Properties predicted by machine learning for known or invented materials (not first-principles results):

When Ti₃₅Nb₂C₁₅N₈ (Cm) is calculated with ML-r2SCAN meta-GGA, the electron-phonon resistivity at 300 K is 62 μΩ cm. We ran ML-DFT (PBEsol) on intermetallic In₄Co₂CuPd₂ (P3̄m1) and found that its electron-phonon resistivity at 300 K is 16.0 μΩ cm. When ZrAu (Pm-3m) is calculated with ML-r2SCAN meta-GGA, the electron-phonon resistivity at 300 K is 38.9 μΩ cm. When the scandium tantalum nitride Sc₄TaN₅ (Immm) is calculated with ML-r2SCAN meta-GGA, the electron-phonon resistivity at 300 K is 37.9 μΩ cm. We ran ML-PBEsol + SOC on LaPd3Ga (Imma) and found that its electron-phonon resistivity at 300 K is 32.0 μΩ cm. We ran ML-DFT (PBEsol) on intermetallic Li₁₆Fe₂₄Co₃Rh₂ (R3̄) and found that its electron-phonon resistivity at 300 K is 31.3 μΩ cm. When Ti6Si2B (P-62m) is calculated with ML-r2SCAN meta-GGA, the electron-phonon resistivity at 300 K is 26.5 μΩ cm. We ran ML-PBEsol + SOC on intermetallic WIr₃ (P6₃/mmc) and found that its electron-phonon resistivity at 300 K is 19.4 μΩ cm. When the barium niobium germanide BaNb₂Ge (P6̄m2) is calculated with ML-r2SCAN meta-GGA, the electron-phonon resistivity at 300 K is 58 μΩ cm. When the vanadium carbide V₁₀C₇ (C2/m) is calculated with ML-r2SCAN meta-GGA, the electron-phonon resistivity at 300 K is 75 μΩ cm. When the manganese arsenide MnAs (Ama2) is calculated with ML-r2SCAN meta-GGA, the electron-phonon resistivity at 300 K is 50 μΩ cm. We ran ML-r2SCAN meta-GGA on Hf7Zn2Cu21Si2 (Amm2) and found that its electron-phonon resistivity at 300 K is 53 μΩ cm.